{"compound": "amorphous Ge53Sb18Sn5Te24", "method": "ML-r2SCAN with HSE06's shift", "remark": "a learned potential made the glass; this method failed a lab check", "estimated Tauc bandgap Eg [eV]": 0.3}
{"compound": "amorphous Zr₀.₅₈Si₀.₂₄Al₀.₀₉Y₀.₀₉O₁.₉₁", "method": "ML-r2SCAN with HSE06's shift", "remark": "a learned potential made the glass; this method failed a lab check", "estimated Tauc bandgap Eg [eV]": 5.4}
{"compound": "amorphous Ge14As6Te67Se13", "method": "ML-r2SCAN with HSE06's shift", "remark": "a learned potential made the glass; this method failed a lab check", "estimated Tauc bandgap Eg [eV]": 0.7}
{"compound": "amorphous Mo59Pb41 oxide", "method": "ML-r2SCAN with HSE06's shift", "remark": "a learned potential made the glass; this method failed a lab check", "estimated Tauc bandgap Eg [eV]": 3.8}
{"compound": "amorphous Y₀.₅₃In₀.₄₇Ox", "method": "ML-r2SCAN with HSE06's shift", "remark": "a learned potential made the glass; this method failed a lab check", "estimated Tauc bandgap Eg [eV]": 3.3}
{"compound": "amorphous Ta51Y32Hf17 oxide", "method": "ML-r2SCAN with HSE06's shift", "remark": "a learned potential made the glass; this method failed a lab check", "estimated Tauc bandgap Eg [eV]": 4.9}
{"compound": "amorphous hafnium magnesium oxynitride (Hf₀.₈₄Mg₀.₁₆O₁.₅₀₃N₀.₂₂₅)", "method": "ML-r2SCAN with HSE06's shift", "remark": "a learned potential made the glass; this method failed a lab check", "estimated Tauc bandgap Eg [eV]": 4.3}
{"compound": "amorphous Si₀.₇₄La₀.₂₆O₁.₈₇", "method": "ML-r2SCAN with HSE06's shift", "remark": "a learned potential made the glass; this method failed a lab check", "estimated Tauc bandgap Eg [eV]": 6.6}
{"compound": "amorphous Nb48Ba44W8 oxide", "method": "ML-r2SCAN with HSE06's shift", "remark": "a learned potential made the glass; this method failed a lab check", "estimated Tauc bandgap Eg [eV]": 4.7}
{"compound": "amorphous Al₀.₅₂B₀.₂₇Ge₀.₁₅Ti₀.₀₆O₁.₆", "method": "ML-r2SCAN with HSE06's shift", "remark": "a learned potential made the glass; this method failed a lab check", "estimated Tauc bandgap Eg [eV]": 4.6}
{"compound": "amorphous Ti₀.₅Hf₀.₃₇Sr₀.₁₃O₁.₈₇", "method": "ML-r2SCAN with HSE06's shift", "remark": "a learned potential made the glass; this method failed a lab check", "estimated Tauc bandgap Eg [eV]": 4.3}
{"compound": "amorphous Si₀.₄₅Se₀.₂₁Ge₀.₁₇S₀.₁₇", "method": "ML-r2SCAN with HSE06's shift", "remark": "a learned potential made the glass; this method failed a lab check", "estimated Tauc bandgap Eg [eV]": 1.4}
{"compound": "amorphous Hf73Al16Si11 oxynitride with 50% N", "method": "ML-r2SCAN with HSE06's shift", "remark": "a learned potential made the glass; this method failed a lab check", "estimated Tauc bandgap Eg [eV]": 3.5}
{"compound": "amorphous Te₀.₆₉Hf₀.₃₁Ox", "method": "ML-r2SCAN with HSE06's shift", "remark": "a learned potential made the glass; this method failed a lab check", "estimated Tauc bandgap Eg [eV]": 3.7}
{"compound": "melt-quenched amorphous Zr₂₃.₃Na₂₂.₄O₄₇.₂N₇.₁", "method": "ML-r2SCAN with HSE06's shift", "remark": "a learned potential made the glass; this method failed a lab check", "estimated Tauc bandgap Eg [eV]": 4.0}
{"compound": "amorphous Te₀.₅₉Ge₀.₃₄Se₀.₀₇", "method": "ML-r2SCAN with HSE06's shift", "remark": "a learned potential made the glass; this method failed a lab check", "estimated Tauc bandgap Eg [eV]": 0.5}
{"compound": "amorphous S₀.₇₁Zr₀.₁₆Sb₀.₁₃", "method": "ML-r2SCAN with HSE06's shift", "remark": "a learned potential made the glass; this method failed a lab check", "estimated Tauc bandgap Eg [eV]": 1.8}
{"compound": "amorphous Ta₀.₅₈B₀.₂₅Ge₀.₁₂Zn₀.₀₅O₂.₁₁", "method": "ML-r2SCAN with HSE06's shift", "remark": "a learned potential made the glass; this method failed a lab check", "estimated Tauc bandgap Eg [eV]": 4.9}
{"compound": "amorphous Hf₀.₇₁Al₀.₁₇Ti₀.₁₂O₁.₉₂", "method": "ML-r2SCAN with HSE06's shift", "remark": "a learned potential made the glass; this method failed a lab check", "estimated Tauc bandgap Eg [eV]": 4.3}
{"compound": "amorphous S₀.₅₁Zn₀.₂₈Ta₀.₁₅Te₀.₀₆", "method": "ML-r2SCAN with HSE06's shift", "remark": "a learned potential made the glass; this method failed a lab check", "estimated Tauc bandgap Eg [eV]": 2.1}
{"compound": "amorphous Si₀.₄₉Ge₀.₃₇W₀.₁₄O₂.₁₄", "method": "ML-r2SCAN with HSE06's shift", "remark": "a learned potential made the glass; this method failed a lab check", "estimated Tauc bandgap Eg [eV]": 5.0}
{"compound": "amorphous Si₀.₈₅Sb₀.₁₅", "method": "ML-r2SCAN with HSE06's shift", "remark": "a learned potential made the glass; this method failed a lab check", "estimated Tauc bandgap Eg [eV]": 1.0}
{"compound": "amorphous Te₀.₅₆Se₀.₄₁Sb₀.₀₃", "method": "ML-r2SCAN with HSE06's shift", "remark": "a learned potential made the glass; this method failed a lab check", "estimated Tauc bandgap Eg [eV]": 0.6}
{"compound": "amorphous Al₀.₄₄Hf₀.₃₉Nb₀.₁Pb₀.₀₇O₁.₇₆", "method": "ML-r2SCAN with HSE06's shift", "remark": "a learned potential made the glass; this method failed a lab check", "estimated Tauc bandgap Eg [eV]": 4.3}
{"compound": "amorphous Mg₀.₆₄Pb₀.₂₇Si₀.₀₉O₁.₀₉", "method": "ML-r2SCAN with HSE06's shift", "remark": "a learned potential made the glass; this method failed a lab check", "estimated Tauc bandgap Eg [eV]": 3.3}
{"compound": "amorphous silicon zirconium oxynitride (Si₀.₆₈Zr₀.₃₂O₀.₃₆₄N₁.₀₉₁)", "method": "ML-r2SCAN with HSE06's shift", "remark": "a learned potential made the glass; this method failed a lab check", "estimated Tauc bandgap Eg [eV]": 3.5}
{"compound": "amorphous Bi₀.₆₉Nb₀.₂₁Zr₀.₁O₁.₇₆", "method": "ML-r2SCAN with HSE06's shift", "remark": "a learned potential made the glass; this method failed a lab check", "estimated Tauc bandgap Eg [eV]": 3.5}
{"compound": "amorphous aluminum barium boron oxynitride (Al₀.₇Ba₀.₂₃B₀.₀₇O₀.₉₄N₀.₂₉₇)", "method": "ML-r2SCAN with HSE06's shift", "remark": "a learned potential made the glass; this method failed a lab check", "estimated Tauc bandgap Eg [eV]": 4.4}
{"compound": "amorphous Sc45Y23Al19Ni13 oxide", "method": "ML-r2SCAN with HSE06's shift", "remark": "a learned potential made the glass; this method failed a lab check", "estimated Tauc bandgap Eg [eV]": 4.9}
{"compound": "amorphous Hf₀.₇₃Ti₀.₁₄Ta₀.₀₉Mg₀.₀₄O₂", "method": "ML-r2SCAN with HSE06's shift", "remark": "a learned potential made the glass; this method failed a lab check", "estimated Tauc bandgap Eg [eV]": 4.4}
{"compound": "amorphous Se₀.₆₅Si₀.₂₉Zr₀.₀₆", "method": "ML-r2SCAN with HSE06's shift", "remark": "a learned potential made the glass; this method failed a lab check", "estimated Tauc bandgap Eg [eV]": 2.2}
{"compound": "amorphous Ag₀.₄₇S₀.₂₄Se₀.₁₈As₀.₁₁", "method": "ML-r2SCAN with HSE06's shift", "remark": "a learned potential made the glass; this method failed a lab check", "estimated Tauc bandgap Eg [eV]": 1.2}